Machine-learning estimates, not calculations

2H-MoS<sub>2</sub> (P6<sub>3</sub>/mmc), sodium–iron complex (Na<sub>i</sub>–Fe<sub>i</sub>) by surrogate HSE06 (remark: shallow levels aren't counted) => transition level below conduction band (+3/+2) 1.36 eV
Al<sub>2</sub>O<sub>3</sub> (R-3c), cobalt diffusing interstitially, corundum, net charge 0 by ML-predicted r²SCAN => migration barrier 1.82 eV
β-Si3N4 (P63/m), C on Si's site next to C on Si's site by ML-HSE06 => binding energy (positive if they attract) (between neutral defects) 0.48 eV
GaN (P63mc), O migration by the interstitial mechanism, wurtzite, charge -2 by ML-predicted HSE06 => migration barrier 1.76 eV